stack with a mixed oxide of cesium (50%) and polonium (50%) between amorphous SiO2 and amorphous HfO2; ML-DFT-r2SCAN (remark: a learned potential made the glass; this method failed a lab check; the HfO2 is largely crystalline); threshold shift -1.611 V
orthorhombic TiGe3 [Pmma], Ge_Ti + Ti_Ge antisite pair, charge: 0; ML-DFT-r2SCAN; energy to exchange two nearby atoms 2.48 eV
SO3 [P21/m]; ML-r2SCAN+rVV10 (remark: without LO-TO splitting); highest zone-center phonon frequency 1479 cm-1
rhombohedral Y4HgSe2 [R-3m]; ML-r2SCAN+rVV10; bulk modulus 67 GPa